Estimates, from a fitted model

# ML-estimated band gap [eV]; ML-estimated thermal conductivity κ [W/(m K)]; ML-estimated melting point T_m [K]
Mn9Sb8Br10O16 | 2.91 1.63 1000
La1.44Ti0.56O2.28N0.66 | 2.16 2.33 2100
Cu0.8455Pd0.0445Ge2.6Si2.5 | 0.73 13.0 760
CrAg1.96Au0.04O4 | 1.73 0.88 890
hexagonal FeTbS1.8O0.2 (P63/mmc) | 0.94 1.47 1700
KBr0.25F0.75 | 8.29 3.21 1100
Ge2Sb2Te1.98S0.02Se3 | 0.74 0.55 820
WS2.25Se0.75 | 1.40 4.77 1000
KBSeO | 3.67 1.81 720
Ge0.22Si0.78S | 1.85 3.30 1000
ZrSeO | 2.30 4.91 2000
La3Cu0.6Ag0.4GeSe7 | 1.94 0.75 1400
Ge2Bi2Te4Se | 0.39 0.55 830
Nd2MnNiO6 | 1.47 2.83 1900
monoclinic Sm2CuS4 (C2/m) | 1.63 1.28 1500
RbTb2CuS4 | 1.96 1.44 1600